Machine-learning estimates for possibly hypothetical materials.

Ag2Y2Te3Se [C2], N on Te's site by ML-DD-RSH-CAM (remark: further charges may be stable) -> transition level below conduction band (0/-1) 1.6 eV
zinc diphosphide [P43212], N-on-P substitution (N_{P}) by ML-HSE06 (remark: further charges may be stable) -> transition level below conduction band (0/-1) 0.2 eV